Estimates, from a fitted model

For each compound: ML-estimated band gap [electron-volts]; ML-estimated dielectric constant ε_∞; ML-estimated bulk modulus [GPa]; ML-estimated Vickers hardness H_V [gigapascals]; ML-estimated modulus of rigidity [GPa]
Rb2Li4Co2O5 = 2.31 3.2 54 3.48 23
EuErCuSe3 = 1.78 7.2 51 1.99 28
AgScS₂ = 2.07 7.5 69 1.93 27
Sr₆LaCu₂Sb₇O₂₇ = 2.83 3.6 120 7.2 53
Ni2Sn3O8 = 2.81 3.9 180 8.6 79
platinum(II) bromide (C2/c) = 1.84 5.9 18 1.00 8
CdTe₀.₉₅S₀.₀₅Sb₀.₀₁ = 1.44 7.2 42 0.74 14
Na₂CuS₄P = 2.66 4.5 38 2.06 15
Be₂CdAuO₃F₃ = 3.06 3.1 79 4.77 36
Y0.3Sr0.7Zn3S4 = 3.06 5.3 63 2.85 29
InSb₀.₉₆As₀.₀₄ = 0.17 15 47 2.63 22
Cd0.22Zn0.78Se = 2.34 6.0 61 1.38 25
NaKO = 3.37 2.8 40 1.45 20
Li5Ta3GeSeO15 = 4.36 3.8 110 7.2 60
Zn₀.₁₁Mn₀.₈₉Ga₂Se₄ = 2.53 6.5 44 2.53 21
Bi₁.₈₄Sb₀.₁₆Se₃ = 0.55 20 39 1.01 18
CdBe₀.₈Mg₀.₂Te₂ (I4̄2d) = 2.43 6.8 49 1.68 20
WS₀.₃Se₁.₇ = 1.71 12 53 4.46 37
Al₁.₆₂Ag₀.₃₈Se₂.₁ = 2.88 5.5 46 2.46 18
SrMgO₂ (Pnma) = 5.74 3.3 110 6.9 67
Rb₁₀Zn₄Ge₄S₁₇ = 3.30 3.7 23 1.46 11
K₂AsBi = 0.61 7.7 17 0.94 8
Si(SO₃)₂ = 6.77 2.8 24 5.2 22
CeYO₃ = 3.00 3.9 140 8.1 63
CsPbBr₁.₆₅Cl₁.₃₅ = 2.56 3.9 18 0.435 8.0
PbGd₀.₇Y₀.₃O₂I = 3.06 5.4 49 2.35 24
LiI₀.₇₆Br₀.₂₄ (P6₃mc) = 5.75 3.1 17 0.419 6.9
Gd3.5La0.5S6 = 2.28 7.2 80 3.10 37
Mg₇Ge₄H₂O₁₆ = 5.57 2.9 120 8.5 74
Pr₃PO₇ = 5.19 3.7 130 7.6 54
Na₀.₉₉Cs₀.₀₁CuC₂ (P4/mmm) = 2.70 3.9 34 3.39 20
LaGaSSeO = 2.36 6.0 68 3.95 32